Rough figures, taken from calculations and perturbed at random

## m-HfO2, Y atom occupying a Hf lattice site complexed with a Ca atom occupying a Hf lattice site
approximate HSE results
remark: the host may rearrange around Ca_Hf–Y_Hf(0); the host may rearrange around Ca_Hf(0)
binding energy (positive if they attract) (Ca_Hf(0) + Y_Hf(0) → Ca_Hf–Y_Hf(0)): 0.37 eV

## alpha-Al2O3, interstitial H atom complexed with an interstitial H atom
approximate HSE results
transition level above valence band (+2/0): 4.67 eV